## NbPt₃Si in I4/mmm
ML-DFT-r2SCAN results
shear modulus: 88 GPa

## W₆PoSe₆S₅ in P31m
ML-DFT-r2SCAN results
predicted band gap: 0.63 eV

## HgW₄S₈ in Amm2
ML-DFT-r2SCAN results
hole mass: 0.94 m_e

## crystalline Tc gate electrode on a-Al₂O₃, with 7 interfacial O atoms per nm²
ML-DFT-r2SCAN results
remark: a learned potential made the glass
unrelaxed work of separation: 1.62 J/m²

## BaCr₄Te₆S₂ in P3
ML-r2SCAN+rVV10 results
bulk modulus: 37.4 GPa

## Si–Ge₀.₅₃₁₂₅Si₀.₄₆₈₇₅ heterointerface, coherently strained to (110)-oriented Sn
ML-HSE06+SOC results
remark: this method failed a lab check
hole barrier from the first layer into the second: -0.24 eV

## RuAl (110) coating on spinel-type MgAl₂O₄ (001)
ML-r2SCAN+rVV10 with HSE06 band edges results
electron barrier: 3.25 eV

## amorphous As14Ga15Se71
an ML model of a learned potential results
density: 4.37 g/cm³

## V₂O₅ in P2₁/m, point defect Liᵢ
ML-DFT-HSE06 results
remark: further charges may be stable
transition level above valence band (+1/0): 2.53 eV

## Sn16PoS31 in R3m
ML-r2SCAN+rVV10 results
remark: without LO-TO splitting
top optical phonon: 352 cm⁻¹

## PaSeSF in P2221
ML-r2SCAN+rVV10 results
mean electron mass: 8.6 electron masses

## Cu₄ZnS₄ in I4̄2m
ML-DFT-r2SCAN results
plasma frequency: 3.78 eV

## AgTa0.5Nb0.5O3/BiScO3 on SrHf0.75Ti0.25O3(001)
an ML model of a dielectric-dependent hybrid+SOC results
remark: this method failed a lab check
hole barrier from the first layer into the second: -0.02 eV

## Cd₅InGaSeS₆ in I4̄m2
ML-HSE06+D3 results
predicted band gap: 1.14 eV

## ScCr₅ in Amm2, (001)-oriented surface
ML-DFT-r2SCAN results
surface energy: 1.83 J/m²

## amorphous As25Ge15Si14Se33Te13
ML-r2SCAN+D3 results
remark: a learned potential made the glass
predicted gap without tail states: 1.45 eV

## Hf₂AuC in Cmcm, (100)-oriented surface
ML-DFT-r2SCAN results
surface energy: 2.03 J/m²

## Au(111) on KBr(110) (rock salt structure)
ML-r2SCAN+rVV10 results
remark: this method failed a lab check
work of separation: 0.44 J/m²

## RbK₃Au₂As₂ in Pm, for T = 300 K
ML-r2SCAN+rVV10 results
isotopically pure lattice thermal conductivity: 0.85 W/(m K)

## RaSiC₃ in P6/mmm, (303̄1)-oriented surface
ML-RPBE results
adsorption energy of H by RPBE: -0.20 eV

## ThMo₇Se₈S₈ in P1̄
ML-r2SCAN+rVV10 results
mean linear thermal expansion at 300 K: 7.9 ppm/K

## IrMo on amorphous ZrO2
ML-DFT-r2SCAN results
remark: a learned potential made the glass
unrelaxed work of separation: 2.97 J/m²

## Tl₃Zr₂Cl₉ in P6₃/mmc
ML-HSEsol results
predicted band gap: 1.60 eV

## amorphous Sb88Sc7Y5 oxide
ML-DFT-HSE06 results
remark: a learned potential made the glass
predicted gap with tail states: 3.55 eV